Compound; Symmetry; System; Method; Remark; Result
InGaAs2 with a ScN0.27O1.09 overlayer; -; -; ML-r2SCAN with hybrid band edges; "a learned potential made the glass; this method failed a lab check"; electron barrier 2.3 eV
NdB6 (111) deposited on Pb2OClF (010); -; -; ML-r2SCAN+rVV10; this method failed a lab check; work of separation 0.4 J/m²
trigonal Hg1 I1 In1 Se1; P3m1; -; ML-r2SCAN+rVV10; -; mean electron effective mass 0.15 electron masses
Ta (110)/Al-ended V2AlC (0001) (211 MAX type); -; -; ML-r2SCAN+rVV10; this method failed a lab check; work of separation 4.3 J/m²
hexagonal La2 Se4 Sr1; P63/mmc; -; ML-r2SCAN; -; electronic permittivity by r2SCAN 6.3
Ga0.1875In0.8125As/Al0.25In0.75As heterojunction, coherently strained to (001)-oriented GaSb; -; -; ML-HSE06 with spin–orbit coupling; this method failed a lab check; electron barrier from the first layer into the second 0.3 eV
tetragonal O4 Si1 Sn1(110); I41md; -; ML-r2SCAN; -; surface energy 1.1 J/m²
amorphous Hf64Zr21Si15 oxide; -; -; ML-r2SCAN with HSE06's shift; "a learned potential made the glass; this method failed a lab check"; estimated Tauc gap 5.4 eV
C49-TiSi2 on AlN(0001); -; -; ML-r2SCAN with HSE06 band edges; this method failed a lab check; electron barrier 2.6 eV
rhombohedral Cr3 Nb1 S8 Zn2; R-3m; calculated at 300 K; ML-r2SCAN; -; isotopically pure lattice thermal conductivity 11 W/(m K)
Ca2Sn (001)/Si (111) stack; -; -; ML-r2SCAN+rVV10 with HSE06 band edges; -; valence offset (film less substrate) 0.7 eV
hexagonal B1 Ir1 Mo1; P63mc; -; ML-r2SCAN; without LO-TO splitting; highest zone-center phonon frequency 625 cm⁻¹